| compound | space group | method | ρλ figure of merit along the worst transport axis [×10⁻¹⁶ Ω m²] |
|---|---|---|---|
| Zr3Ti5RhN5 | P3c1, No. 158 | ML-r²SCAN | 35.7 |
| TiWSnC | P6_3mc, No. 186 | ML-r²SCAN | 27.6 |